# Learned estimates of DFT results (not calculations)

BiMg₂O₃(OH)₃ (No. 8) by ML-r2SCAN => electronic permittivity by r2SCAN 3.54